Task: estimate the ML-r2SCAN+rVV10 result for monolayer WS2 on CoSi2(111).
Answer: unrelaxed work of separation 0.36 J/m²

Q: What does ML-r2SCAN+rVV10 give for monolayer MoSi2N4 on Al(100)?
A: The unrelaxed work of separation is 0.30 J/m².

Task: estimate the ML-r2SCAN+rVV10 result for the molybdenum disilicide (110)–single-layer titanium trisulfide interface.
Answer: unrelaxed work of separation 1.65 J/m²

Q: What does ML-r2SCAN+rVV10 give for the molybdenum(111)–single-layer bismuth telluride interface?
A: The unrelaxed work of separation is 2.90 J/m².

Q: What does ML-r2SCAN+rVV10 give for the tin(101)–single-layer bismuth oxyiodide interface?
A: The unrelaxed work of separation is 0.27 J/m².

Task: estimate the ML-r2SCAN+rVV10 result for the Nb2CS2–single-layer bismuth oxyiodide interface.
Answer: unrelaxed work of separation 0.26 J/m²

Task: estimate the ML-r2SCAN+rVV10 result for monolayer PdSe2 on Rh(100).
Answer: unrelaxed work of separation 3.09 J/m²

Q: What does ML-r2SCAN+rVV10 give for the gold(100)–single-layer palladium disulfide interface?
A: The unrelaxed work of separation is 0.79 J/m².

Task: estimate the ML-r2SCAN+rVV10 result for the tantalum(100)–single-layer WSSe (S side down) interface.
Answer: unrelaxed work of separation 2.42 J/m²

Q: What does ML-r2SCAN+rVV10 give for the zirconium(10-10)–single-layer hafnium diselenide interface?
A: The unrelaxed work of separation is 2.16 J/m².

Task: estimate the ML-r2SCAN+rVV10 result for monolayer MoSSe (S side down) on ZrC(100).
Answer: unrelaxed work of separation 0.64 J/m²

Task: estimate the ML-r2SCAN+rVV10 result for the gold(100)–single-layer platinum disulfide interface.
Answer: unrelaxed work of separation 0.85 J/m²

Task: estimate the ML-r2SCAN+rVV10 result for the rhenium(10-10)–single-layer antimony telluride interface.
Answer: unrelaxed work of separation 3.46 J/m²

Task: estimate the ML-r2SCAN+rVV10 result for the chromium(110)–single-layer tungsten diselenide interface.
Answer: unrelaxed work of separation 1.42 J/m²

Task: estimate the ML-r2SCAN+rVV10 result for the tungsten(110)–single-layer indium monoselenide interface.
Answer: unrelaxed work of separation 4.24 J/m²

Q: What does ML-r2SCAN+rVV10 give for monolayer ZrS3 on Ca2N?
A: The unrelaxed work of separation is 3.15 J/m².

Task: estimate the ML-r2SCAN+rVV10 result for the niobium carbide (100)–single-layer antimony telluride interface.
Answer: unrelaxed work of separation 0.68 J/m²

Q: What does ML-r2SCAN+rVV10 give for the molybdenum(111)–single-layer MoSSe (S side down) interface?
A: The unrelaxed work of separation is 2.41 J/m².

Q: What does ML-r2SCAN+rVV10 give for the lead(100)–single-layer molybdenum ditelluride interface?
A: The unrelaxed work of separation is 0.38 J/m².

Q: What does ML-r2SCAN+rVV10 give for the rhodium ditelluride–single-layer α-In2Se3 (tetrahedral indium down) interface?
A: The unrelaxed work of separation is 0.28 J/m².

Task: estimate the ML-r2SCAN+rVV10 result for the niobium diselenide–single-layer tin selenide interface.
Answer: unrelaxed work of separation 0.44 J/m²

Q: What does ML-r2SCAN+rVV10 give for monolayer SnS on TiSe2?
A: The unrelaxed work of separation is 0.35 J/m².

Q: What does ML-r2SCAN+rVV10 give for monolayer arsenene on Hf(0001)?
A: The unrelaxed work of separation is 3.54 J/m².

Q: What does ML-r2SCAN+rVV10 give for the niobium carbide (100)–single-layer bismuth oxychloride interface?
A: The unrelaxed work of separation is 0.46 J/m².

Task: estimate the ML-r2SCAN+rVV10 result for the Ta2Se–single-layer zirconium diselenide interface.
Answer: unrelaxed work of separation 0.41 J/m²

Q: What does ML-r2SCAN+rVV10 give for the magnesium(0001)–single-layer zirconium triselenide interface?
A: The unrelaxed work of separation is 1.63 J/m².

Task: estimate the ML-r2SCAN+rVV10 result for the nickel(100)–single-layer bismuth telluride interface.
Answer: unrelaxed work of separation 2.80 J/m²

Task: estimate the ML-r2SCAN+rVV10 result for monolayer ZrNCl on Pb(110).
Answer: unrelaxed work of separation 0.31 J/m²

Task: estimate the ML-r2SCAN+rVV10 result for the titanium disulfide–single-layer h-BN interface.
Answer: unrelaxed work of separation 0.27 J/m²

Q: What does ML-r2SCAN+rVV10 give for the zinc(0001)–single-layer palladium diselenide interface?
A: The unrelaxed work of separation is 0.54 J/m².

Task: estimate the ML-r2SCAN+rVV10 result for the cadmium(10-10)–single-layer platinum diselenide interface.
Answer: unrelaxed work of separation 0.50 J/m²

Task: estimate the ML-r2SCAN+rVV10 result for monolayer WSSe (Se side down) on TiN(100).
Answer: unrelaxed work of separation 0.55 J/m²